Y$_5$Ge$_2$O$_{12}$ (C2/m, No. 12)
functional: ML-HSE
predicted electronic band gap: 0.00 eV

Rb$_2$KSbI$_6$ (Fm-3m, No. 225)
functional: ML-HSE
predicted electronic band gap: 2.88 eV

Ca$_2$MgIrO$_6$ (P-1, No. 2)
functional: ML-HSE
predicted electronic band gap: 1.70 eV

TlScS2 (R-3m)
functional: ML-GW (G0W0 from r2SCAN)
predicted electronic band gap: 1.93 eV

C$_{13}$H$_{16}$N$_4$OS (P-1, No. 2)
functional: ML-HSE
predicted electronic band gap: 3.77 eV

HfSn$_2$O$_4$ (P4$_2$/mbc, No. 135)
functional: ML-DD-r2SCANH with spin-orbit coupling
predicted electronic band gap: 3.20 eV

Al$_4$Ta$_2$O$_{11}$ (P-1, No. 2)
functional: ML-G0W0 with spin-orbit coupling
predicted electronic band gap: 6.12 eV

Co$_2$ZnGeO$_4$ (P2/c, No. 13)
functional: ML-HSE
predicted electronic band gap: 1.95 eV

Cu$_2$Cd$_3$S$_4$ (C2/c, No. 15)
functional: ML-HSE
predicted electronic band gap: 1.25 eV

NaGaSiO$_4$ (R3, No. 146)
functional: ML-HSE
predicted electronic band gap: 5.81 eV

Ta$_2$Zn$_{15}$In$_6$BiAs$_{18}$ (Immm, No. 71)
functional: ML-HSE
predicted electronic band gap: 0.00 eV

Ba$_2$Ca$_4$Bi$_2$MgVO$_6$ (Cmcm, No. 63)
functional: ML-HSE
predicted electronic band gap: 1.32 eV

Na$_9$YSi$_2$Mo$_3$N$_{12}$ (C2, No. 5)
functional: ML-DD-r2SCANH with spin-orbit coupling
predicted electronic band gap: 2.32 eV

Mg$_{21}$V$_2$O$_{24}$ (P-43m, No. 215)
functional: ML-HSE
predicted electronic band gap: 3.10 eV

Na$_3$Co(CO$_3$)Cl$_4$ (Pnma, No. 62)
functional: ML-HSE
predicted electronic band gap: 4.36 eV

Pd$_7$Sn$_3$O$_{20}$ (Cmmm, No. 65)
functional: ML-HSE
predicted electronic band gap: 1.63 eV

Sc10H18AgN3O6 (Cmcm)
functional: ML-HSE
predicted electronic band gap: 1.56 eV

Cs$_4$RbScCdTe$_4$Se (P1, No. 1)
functional: ML-HSE
predicted electronic band gap: 2.88 eV

Y3GaTe2 (C2/m)
functional: ML-HSE
predicted electronic band gap: 0.00 eV

Zr$_9$Al$_4$O$_3$ (P6$_3$/mmc, No. 194)
functional: ML-HSE
predicted electronic band gap: 0.00 eV

Ca8Hg3BeSe12 (P1)
functional: ML-HSEsol
predicted electronic band gap: 2.26 eV

Ba$_7$HgTe$_7$ (P4/nmm, No. 129)
functional: ML-GW (G0W0 from HSE06)
predicted electronic band gap: 2.27 eV

K$_{11}$Sc$_{13}$N$_2$S$_{23}$ (Pm, No. 6)
functional: ML-HSE
predicted electronic band gap: 1.91 eV

Rb$_4$PuCrPb$_2$Se$_8$ (P-1, No. 2)
functional: ML-HSE
predicted electronic band gap: 0.93 eV

Cu3NiO6 (R-3m)
functional: ML-HSE
predicted electronic band gap: 0.07 eV

Cs2Ge2S5 (C2/c)
functional: ML-HSE
predicted electronic band gap: 3.69 eV

CdZrO$_3$ (cadmium zirconate) (R-3, No. 148)
functional: ML-HSE
predicted electronic band gap: 4.85 eV

Cs$_2$LiPO$_4$ (I-42m, No. 121)
functional: ML-HSE
predicted electronic band gap: 6.25 eV

Gd$_2$Al$_6$Zn$_9$Cu$_3$Os (P4mm, No. 99)
functional: ML-HSE
predicted electronic band gap: 0.00 eV

CaMgBeAl$_2$N$_4$ (P2/m, No. 10)
functional: ML-G0W0 with spin-orbit coupling
predicted electronic band gap: 4.87 eV

Ba$_3$Mo$_2$O$_9$ (R-3c, No. 167)
functional: ML-HSE
predicted electronic band gap: 4.25 eV

GaNb$_3$O$_9$ (Pmma, No. 51)
functional: ML-GW (G0W0 from r2SCAN)
predicted electronic band gap: 3.72 eV